## a-HfO$_{2}$–crystalline HfW interface, interfacial oxygen 7 nm⁻²
ML-DFT (r2SCAN) results
remark: a learned potential made the glass; this method failed a lab check
effective work function: 3.7 eV

## a-ZrO$_{2}$–W interface
ML-DFT (r2SCAN) results
remark: a learned potential made the glass; this method failed a lab check
effective work function: 4.0 eV

## a-Al$_{2}$O$_{3}$–crystalline Zr$_{3}$HfC$_{4}$ interface
ML-DFT (r2SCAN) results
remark: a learned potential made the glass; this method failed a lab check
effective work function: 4.5 eV

## Ag3Pt on amorphous Al2O3
ML-DFT (r2SCAN) results
remark: a learned potential made the glass; this method failed a lab check
effective work function: 4.3 eV

## a-Al$_{2}$O$_{3}$–crystalline PdNbTa$_{2}$ interface, interfacial oxygen 2 nm⁻²
ML-DFT (r2SCAN) results
remark: a learned potential made the glass; this method failed a lab check
effective work function: 4.1 eV

## Ir3La on amorphous Al2O3
ML-DFT (r2SCAN) results
remark: a learned potential made the glass; this method failed a lab check
effective work function: 3.7 eV

## a-SiO$_{2}$–Mo$_{3}$Si interface
ML-DFT (r2SCAN) results
remark: a learned potential made the glass; this method failed a lab check
effective work function: 4.1 eV

## a-ZrO$_{2}$–largely disordered MgSr interface, interfacial oxygen 4.5 nm⁻²
ML-DFT (r2SCAN) results
remark: a learned potential made the glass; this method failed a lab check
effective work function: 3.4 eV

## a-ZrO$_{2}$–largely disordered PbRu interface
ML-DFT (r2SCAN) results
remark: a learned potential made the glass; this method failed a lab check
effective work function: 4.2 eV

## a-HfO$_{2}$–AuCu interface
ML-DFT (r2SCAN) results
remark: a learned potential made the glass; this method failed a lab check
effective work function: 4.4 eV

## a-ZrO$_{2}$–W$_{3}$Si interface
ML-DFT (r2SCAN) results
remark: a learned potential made the glass; this method failed a lab check
effective work function: 4.1 eV

## a-ZrO$_{2}$–Cr$_{3}$Zr interface, interfacial oxygen 7 nm⁻²
ML-DFT (r2SCAN) results
remark: a learned potential made the glass; this method failed a lab check
effective work function: 3.9 eV